Machine-learning estimates, not calculations

ML-predicted r2SCAN+rVV10 predicts that a film of NiB(111) [Cmcm] on Ti6Ge5(110) [Ibam] has an interface separation energy of 3.3 J m⁻².
ML-predicted r2SCAN+rVV10 gives a film of Sn(100) [I4_1/amd] on SrTe(100) [Fm-3m] (remark: this method failed a lab check: work of separation) an interface separation energy of 0.5 J m⁻².
ML-predicted r2SCAN+rVV10 gives a film of VB(010) [Cmcm] on YSi(010) [Cmcm] an interface separation energy of 2.7 J m⁻².
ML-predicted r2SCAN+rVV10 predicts that a film of HfN(100) [Fm-3m] on Si(100) [Fd-3m] (remark: this method failed a lab check: work of separation) has an interface separation energy of 2.4 J m⁻².
ML-predicted r2SCAN+rVV10 predicts that P63mc Ru7B3(0001) on Fm-3m Cs2SnCl6(111) (remark: this method failed a lab check: work of separation) has an interface separation energy of 1.4 J m⁻².
ML-predicted r2SCAN+rVV10 gives Ru(0001) on Ta3N5(110) (pseudobrookite structure) (remark: this method failed its lab check) a work of interfacial separation per unit area of 2.3 J m⁻².
ML-predicted r2SCAN+rVV10 gives Im-3m Nb(100) on Pm-3m ThTe(110) an interface separation energy of 2.6 J m⁻².
ML-predicted r2SCAN+rVV10 predicts that a film of Pd4Se(100) [P-42_1c] on Cu3Al(100) [Pmmn] has an interface separation energy of 3.6 J m⁻².